Surrogate-model predictions

2H-AlN, defect pair of the Al self-interstitial and a substitutional Mg impurity at the Al site (Alᵢ–Mg_Al)
functional: surrogate HSE06 hybrid DFT
binding energy Eb (neutral pair from neutral constituents, positive means attraction): 5.43 eV

hexagonal La₂O₃ in P3̄m1, #164, defect pair of a substitutional Sr impurity at the La site and a substitutional S impurity at the O site (SrLa–SO)
functional: surrogate HSE06 hybrid DFT
binding energy Eb (n-type limit, EF = Ec, positive means attraction): 0.15 eV

cubic diamond (C), defect pair of a substitutional Si dopant and a substitutional B dopant (SiC–BC)
functional: ML-HSE06 hybrid DFT
binding energy Eb (EF = Ev + Eg/2, positive means attraction): -1.37 eV

hexagonal BN, defect pair of a substitutional Si impurity at the B site and a substitutional Mn impurity at the B site (SiB–MnB)
functional: ML-HSE06 hybrid DFT
binding energy Eb (neutral pair from neutral constituents, positive means attraction): 1.88 eV

β-Si₃N₄, defect pair of a missing N atom and a substitutional Sn impurity at the Si site (VN–SnSi)
functional: ML-predicted HSE06 hybrid DFT
binding energy Eb (neutral pair from neutral constituents, positive means attraction): 1.97 eV

zinc blende SiGe, defect pair of a substitutional S impurity at the Ge site and a substitutional Au impurity at the Ge site (SGe–AuGe), ordered alloy phase
functional: ML-HSE06 hybrid DFT
binding energy Eb (neutral pair from neutral constituents, positive means attraction): 1.61 eV

α-quartz SiO₂, defect pair of a substitutional Ga impurity at the Si site and a substitutional Cd impurity at the Si site (GaSi–CdSi)
functional: estimated HSE06 hybrid DFT
binding energy Eb (Cd_Si¹⁺ + Ga_Si⁰ ⇌ (Cd_Si–Ga_Si)¹⁺, positive means attraction): 1.12 eV

monoclinic ZrO2 in P21/c, interstitial Be next to interstitial N
functional: ML-estimated HSE06 hybrid DFT
binding energy Eb (Beᵢ⁰ + Nᵢ²⁻ ⇌ (Beᵢ–Nᵢ)²⁻, positive means attraction): 0.6 eV

α-Al₂O₃, defect pair of a substitutional Li impurity at the Al site and a substitutional Fe impurity at the Al site (LiAl–FeAl)
functional: ML-predicted HSE06 hybrid DFT
binding energy Eb (neutral pair from neutral constituents, positive means attraction): 1.25 eV

cassiterite (SnO₂), defect pair of a missing Sn atom and a substitutional Zr impurity at the Sn site (VSn–ZrSn)
functional: ML-HSE06 hybrid DFT
binding energy Eb (EF = Ev + Eg/2, positive means attraction): 1.12 eV

hafnon (HfSiO₄), defect pair of a substitutional La impurity at the Hf site and a substitutional Ba impurity at the Hf site (LaHf–BaHf)
functional: surrogate HSE06 hybrid DFT
binding energy Eb (Ba_Hf¹⁺ + La_Hf¹⁻ ⇌ (Ba_Hf–La_Hf)⁰, positive means attraction): 0.29 eV

3C-SiC in F-43m, As on Si's site next to a vacancy of Si
functional: surrogate HSE06 hybrid DFT
binding energy Eb (As_Si¹⁺ + v_Si¹⁻ ⇌ (As_Si–v_Si)⁰, positive means attraction): 0.65 eV